Neural-network predictions for possibly hypothetical materials (not simulated directly):

When Sr$_5$HfMoO$_8$ (space group #2) is calculated with ML-r2SCAN+D4, the total (electronic + ionic) dielectric constant is 15.6.
We ran ML-DFT (r2SCAN) on amorphous Zr61La39 oxynitride with 22% N (remark: a learned potential made the glass) and found that its ε(0) is 26.3.
When Ba$_4$Co$_3$Ag$_2$ (space group #125) is calculated with ML-PBEsol with spin–orbit coupling, the electron-phonon resistivity at 300 K is 92 μΩ cm.
We ran ML-r2SCAN+rVV10 with HSE06 band edges on the orthorhombic ZrPtGe (001)/orthorhombic GdAlO$_3$ (110) interface (remark: this method failed a lab check; 4f levels left out) and found that its n-type Schottky barrier is 2.96 eV.
When an aluminum-on-magnesium substitution in MgSnAsP (space group #24) (at the defect's most favorable μ limit) is calculated with ML-r2SCAN+rVV10 with HSE06 band edges (remark: further charges may be stable), the formation energy ΔE$_f$ with the Fermi level at the center of the bandgap is 0.29 eV.
When RhNiAu (space group #129) is calculated with ML-DFT (r2SCAN), the estimated band gap E$_g$ is 0.00 eV.
We ran ML-DFT (r2SCAN) on the LuCuB$_5$O$_{10}$(100) surface (space group #72) and found that its γ$_{surf}$ is 0.71 J m-2.
We ran ML-DFT (r2SCAN) on the Zr impurity in Ag at T = 650 K and found that its Gibbs energy of GB segregation is -0.14 eV.
When ErZn$_4$In (space group #216) is calculated with ML-DFT (r2SCAN), the plasma frequency ω$_p$ is 4.87 eV.
We ran an ML model of a dielectric-dependent hybrid with spin–orbit coupling on the SrZrO$_3$/PbHfO$_3$ heterojunction on a (001) SrTiO$_3$ substrate (remark: this method failed a lab check) and found that its band offset VBM(SrZrO$_3$) − VBM(PbHfO$_3$) is -1.22 eV.
When Ag$_{24}$(GeO$_4$)(AsO$_4$)$_6$(SO$_4$) (space group #146) is calculated with ML-hybrid DFT (HSE06), the estimated band gap E$_g$ is 1.20 eV.
When a sulfur-on-fluorine substitution in L-Mg$_2$NF is calculated with ML-hybrid DFT (HSE06) (remark: further charges may be stable), the (-1/0) CTL above the VBM is 1.02 eV.
We ran ML-r2SCAN+rVV10 on Ce$_4$Ag$_3$Sb$_8$ (space group #121) and found that its plasma frequency ω$_p$ is 3.20 eV.
When SrCdAs$_2$O$_6$ (space group #194) is calculated with ML-r2SCAN+rVV10, the estimated band gap E$_g$ is 3.29 eV.
We ran ML-r2SCAN+U and HSE06 on Ca3Mn2Si4O14 (space group C2/c) and found that its total (electronic + ionic) dielectric constant is 10.4.
When amorphous Al$_{0.61}$Si$_{0.3}$Ti$_{0.09}$O$_{1.695}$ is calculated with ML-DFT (r2SCAN) (remark: a learned potential made the glass), the formation energy is -3.06 eV/atom.
When a-SiO$_2$ with an InPt metal gate is calculated with ML-DFT (r2SCAN) (remark: a learned potential made the glass; this method failed a lab check), the effective work function is 4.03 eV.
When SrNbO$_2$(PO$_4$) (space group #14) is calculated with ML-DFT (r2SCAN), the G is 42.8 GPa.
When ScBe$_{13}$ (space group #18) is calculated with ML-DFT (r2SCAN), the E$_f$ is -0.12 eV/atom.
We ran ML-DFT (r2SCAN) on ordered Hf$_{0.75}$Zr$_{0.25}$H (space group #221) and found that its electron-phonon resistivity at 300 K is 21.9 μΩ cm.
We ran an ML model of a dielectric-dependent hybrid with spin–orbit coupling on K0.5Na0.5TaO3/K0.5Ag0.5NbO3 on KTa0.5Nb0.5O3(001) (remark: this method failed a lab check) and found that its band offset CBM(K$_{0.5}$Ag$_{0.5}$NbO$_3$) − CBM(K$_{0.5}$Na$_{0.5}$TaO$_3$) is -0.70 eV.
When rock salt-type KCl (001) covered by Ti (0001) is calculated with ML-r2SCAN+rVV10 with HSE06 band edges, the n-type Schottky barrier is 1.21 eV.
When the TlCuZn$_2$As$_2$O$_6$(301) surface (space group #121) is calculated with ML-DFT (r2SCAN), the γ$_{surf}$ is 0.41 J m-2.
When the (012) surface of Y3HfInAsGa4 (space group Pm) is calculated with ML-DFT (r2SCAN), the γ$_{surf}$ is 1.15 J m-2.